Predictions of a model fitted to DFT for known or invented materials

Calculations on the (001) surface of Mg4Zn2Bi4B6O21 (P-1) with ML-r2SCAN+rVV10 yield a VBM depth below vacuum of 5.43 eV. Calculations on Li4MgFe3O7 (Ibca) (at 300 kelvin) with ML-r2SCAN+U yield a kL (no isotope scattering) of 5.9 W/m·K. With ML-r²SCAN, we obtain for the (110) facet of Mo2NB2 (Pnnm) an electron work function of 4.46 eV. With ML-r²SCAN, we obtain for the (10-13) facet of CsCaWReO8 (P3m1) a VBM depth below vacuum of 7.18 eV. With ML-r2SCAN with HSE06 band edges, we obtain for vanadium replacing Sn in In4Sn3O12 (P1) (remark: further charges may be stable) an acceptor ionization energy (-/0) of 3.04 eV. Calculations on amorphous Hf19Se54S27 with ML-r²SCAN (remark: a learned potential made the glass) yield a dielectric constant κ (static) of 12.4. With ML-r2SCAN+rVV10 with HSE06 band edges, we obtain for Pb(001) on AlF3(01−12) (rhombohedral trifluoride structure) an n-type Schottky barrier of 1.42 eV. Calculations on S and Se on each other's sites in Zn2SeS (P-4m2) (charge: 0) with ML-r²SCAN yield a swap energy ΔE_swap for two nearby atoms of -0.05 eV. Calculations on RuO2 on a c-BN(001) substrate with ML-r2SCAN with HSE06 band edges (remark: this method failed a lab check) yield an n-type Schottky barrier of 4.35 eV. Calculations on Sc2TaAlC2 (P63/mmc) with ML-r²SCAN yield an estimated band gap of 0.00 eV. Calculations on a vacancy on the Zn sublattice in Zn3SeS2 (Cc) (under the most favorable growth conditions for the defect) with ML-r2SCAN with HSE06 band edges (remark: further charges may be stable) yield a formation energy for EF in the middle of the band gap of 1.24 eV. Calculations on W3Fe on amorphous HfO2 with ML-r²SCAN (remark: a learned potential made the glass; this method failed a lab check) yield an effective work function of the metal on the dielectric of 3.91 eV. Calculations on the (110) facet of Cu2PtO3 (Immm) (from the bulk band edges) with ML-r²SCAN yield a VBM depth below vacuum of 5.43 eV. Calculations on the (20-1) surface of HfZr11P16 (Pm) with ML-r²SCAN yield an E_surf of 1.16 J m-2. Calculations on 4H-SiC covered by a-Ba0.7Si0.3O0.95N0.24 with ML-r2SCAN with hybrid band edges (remark: a learned potential made the glass; this method failed a lab check) yield a conduction band offset (CBO, Ba0.7Si0.3O0.95N0.24 relative to 4H-SiC) of 0.24 eV. Calculations on NaICl3 (C2/m) with ML-r2SCAN+rVV10 yield an estimated band gap of 1.72 eV. With ML-r2SCAN with HSE06 band edges, we obtain for Pd on a H-terminated diamond(001) substrate (remark: this method failed a lab check) an n-type Schottky barrier of 4.88 eV. Calculations on N migration by the interstitial mechanism in V4GaGeN2 (P-6m2) (path: the easiest) with ML-r2SCAN on a learned potential's paths yield a migration barrier of 1.13 eV. Calculations on Zr32Mn7CoB21C3 (C222) with ML-r²SCAN yield an E_f of -0.62 eV/atom. Calculations on the (011) surface of Nb4Fe3Ru (Pmmm) with ML-r²SCAN yield an electron work function of 3.88 eV. With ML-r2SCAN+rVV10 with HSE06 band edges, we obtain for the interface between V(110) and CdF2(111) (fluorite type) an n-type Schottky barrier of 0.17 eV. Calculations on Na6BeO4 (P63mc) with ML-HSE06 yield a me* of 0.44 mₑ. Calculations on Cl replacing Se in TeSe (P1) (under the most favorable growth conditions for the defect) with ML-r2SCAN+rVV10 with HSE06 band edges (remark: further charges may be stable) yield a formation energy for EF in the middle of the band gap of 0.94 eV. With ML-r2SCAN with HSE06 band edges, we obtain for LaRh2 on GaP(110) (remark: this method failed a lab check) an n-type Schottky barrier of 1.22 eV. With an ML model of a dielectric-dependent hybrid + spin-orbit coupling, we obtain for the PbZrO3/LaYO3 interface on a (001) LaScO3 substrate (remark: this method failed a lab check) a valence-band edge of PbZrO3 above that of LaYO3 of 0.78 eV. With ML-r2SCAN+rVV10, we obtain for amorphous Nb44Hf36Ta20 oxide (remark: a learned potential made the glass) a formation energy of -3.17 eV/atom. Calculations on a-ZrO2 with a crystalline AlW metal gate with ML-r²SCAN (remark: a learned potential made the glass; this method failed a lab check) yield an effective work function of the metal on the dielectric of 3.72 eV. With ML-r2SCAN+rVV10, we obtain for the (011) facet of Hf6ZrIn (Amm2) an E_surf of 2.07 J m-2. With ML-r²SCAN, we obtain for a-HfSiLaON (26.3 at.% Hf, 6.9 at.% Si, 3.3 at.% La, 47.6 at.% O and 15.9 at.% N) (remark: a learned potential made the glass) a dielectric constant κ (static) of 18.8. With ML-r2SCAN+rVV10, we obtain for a neutral Te vacancy in La2TeS4 (Cmce) (Te-rich) a formation enthalpy of 0.67 eV. Calculations on the hexagonal AlN(0001)B/orthorhombic KCuO2(110) interface with ML-r2SCAN+rVV10 with HSE06 band edges yield a valence-band edge of AlN above that of KCuO2 of 1.30 eV. Calculations on C replacing P in ordered CdGe0.5Si0.5P2 (I-4) (under the most favorable growth conditions for the defect) with ML-r2SCAN with HSE06 band edges (remark: further charges may be stable) yield a formation energy for EF in the middle of the band gap of 2.08 eV.